According to ML-r2SCAN meta-GGA, Ba2GaTiS5 (space group Cmc21) has a valence-band hole effective mass of 13 m_0.

According to ML-r²SCAN+rVV10, ordered Mg$_{0.5}$Zn$_{0.5}$Te (space group Pmc2$_1$) has a heat of formation of -0.8 eV/atom.

According to ML-DFT (PBEsol), Fe$_3$Ge$_6$Pd$_{20}$ (space group C2) has an estimated E$_{gap}$ of 0.0 eV.

At the ML-r2SCAN meta-GGA level, CrO$_{12}$Re$_2$Sr$_2$ (space group C2/c) shows a shear modulus of elasticity of 17 GPa.

At the ML-r²SCAN+rVV10 with HSE06 band edges level, a film of monoclinic ScAl$_3$N$_4$(010) [wurtzite (11-20)] on trigonal MgCl$_2$(0001) shows a valence band lineup (ScAl$_3$N$_4$ measured from MgCl$_2$) of 3.1 eV.

At the ML-r²SCAN+rVV10 level, hexagonal GaS(0001) grown on hexagonal CuAlO$_2$(10$\bar{1}$0) (remark: this method failed a lab check) shows an interfacial work of separation of 0.3 J m-2.

At the ML-r²SCAN+rVV10 level, GaHo$_3$Te$_2$ (space group Immm) shows a B$_0$ of 66 GPa.

At the ML-HSE06, on the structure from r²SCAN+rVV10 level, Al8Fe7Cu15Se30 (space group P21) shows a high-frequency dielectric constant (HSE06) of 9.

At the ML-r²SCAN with HSE06 band edges level, Ca$_{\mathrm{Ho}}$ in holmium oxide (space group C2/m) (remark: further charges may be stable; 4f levels left out) shows a charge-state transition level (-/0) referenced to the VBM of 0.8 eV.

According to ML-r2SCAN meta-GGA, Au$_2$Co$_2$Er (space group I4/mmm) has a B$_0$ of 131 GPa.

According to ML-HSE06 hybrid DFT, the (001) face of praseodymium lead oxide (Pr₂PbO₅) (space group #62) (from the bulk band edges) (remark: 4f levels left out) has an ionization potential (IP) of 6.3 eV.

According to ML-r2SCAN meta-GGA, Pt$_{12}$S$_4$Ta$_3$V$_9$ (space group Fd$\bar{3}$m) (remark: without LO-TO splitting) has a highest-frequency Γ mode without LO–TO splitting of 371 cm-1.

At the ML-r2SCAN meta-GGA level, non-crystalline Co-Fe-Zn (20 at.% Fe and 10 at.% Zn, balance Co) (remark: a learned potential made the glass) shows a mass per unit volume of 8.5 g/cc.

According to ML-r2SCAN meta-GGA, a (110)-oriented Al$_4$O$_7$Ra surface (space group C2/c) has a surface energy σ of 1.3 J m-2.

According to ML-r²SCAN+rVV10, an AuIn$_2$(111) contact to monolayer ZrS$_3$ has an unrelaxed work of separation W$_{sep}$ of 0.4 J m-2.

According to ML-r²SCAN+rVV10 with HSE06 band edges, hexagonal Tb(10$\bar{1}$0) on top of cubic HgF$_2$(111), coincidence cell 2 (remark: this method failed a lab check; 4f levels left out) has an n-type Schottky barrier height of -0.2 eV.